Neural-network predictions for known or invented materials (not first-principles results).

Task: estimate the ML-r²SCAN result for Ac/Ru site exchange in AcRuGe [P4/nmm] (charge: 0).
Answer: energy to exchange two nearby atoms 4.62 eV

Q: What does ML-r²SCAN give for Zn/F site exchange in FZn₂ [P6₃/mmc] (charge: 0)?
A: The energy to exchange two nearby atoms is 1.46 eV.

Task: estimate the ML-r²SCAN result for Si and Sr on each other's sites in SrSiAs2 [C2/c] (charge: 0).
Answer: energy to exchange two nearby atoms 3.60 eV

Task: estimate the ML-r²SCAN result for Ni/In site exchange in Ni₃In [Pm3̄m] (charge: 0).
Answer: energy to exchange two nearby atoms 0.95 eV

Q: What does ML-r²SCAN give for P/Ba site exchange in Ba₆P₃N [R3̄] (charge: 0)?
A: The energy to exchange two nearby atoms is 4.06 eV.

Q: What does ML-r²SCAN give for Pd and Ni on each other's sites in Ni2Pd5 [Amm2] (charge: 0)?
A: The energy to exchange two nearby atoms is 0.01 eV.

Q: What does ML-r²SCAN give for Ga/La site exchange in La₃Ga₄Ge₄ [Immm] (charge: 0)?
A: The energy to exchange two nearby atoms is 2.48 eV.

Task: estimate the ML-r²SCAN result for Cu/In site exchange in ThCuIn [P6₃/mmc] (charge: 0).
Answer: energy to exchange two nearby atoms 0.67 eV